Estimates for ideal, clean interfaces

crystal  method  remark  work of separation W<sub>sep</sub> [J/m²]
Pm-3m NiAl(110) on R-3m Al4C3(0001)  estimated r2SCAN+rVV10  this method failed a lab check: work of separation  1.27
Ca<sub>2</sub>PI(10-14) (R-3m)/OsAs<sub>2</sub>(101) (Pnnm)  estimated r2SCAN+rVV10  -  1.11
Gd<sub>2</sub>BiO<sub>2</sub>(103) (I4/mmm)/NbAs(103) (I4<sub>1</sub>md)  estimated r2SCAN+rVV10  -  1.22
Co<sub>2</sub>AlSi<sub>2</sub>(0001) (P-3m1)/Li<sub>2</sub>O(111) (Fm-3m)  estimated r2SCAN+rVV10  this method failed a lab check: work of separation  0.49
Ti(0001) (P6<sub>3</sub>/mmc)/PtGe<sub>2</sub>(110) (Pnnm)  estimated r2SCAN+rVV10  -  3.46
InSe(0001) (R3m)/AlN(0001)A (P6<sub>3</sub>mc)  estimated r2SCAN+rVV10  -  0.32
I4/m Hf5Te4(110) on R-3m Sb(0001)  estimated r2SCAN+rVV10  -  0.54
P4/nmm Bi2OS2(001) on R-3m Sr2NBr(0001)  estimated r2SCAN+rVV10  -  0.22